Machine-learning estimates, not calculations

| formula | symmetry | case | method | remark | (+1/+2) charge transition level below the CBM [eV] |
|---|---|---|---|---|---|
| monoclinic HfO$_{2}$ | P2$_{1}$/c | defect pair of interstitial oxygen and an aluminum-on-hafnium substitution | ML-predicted HSE06 | shallow levels aren't counted | 5.31 |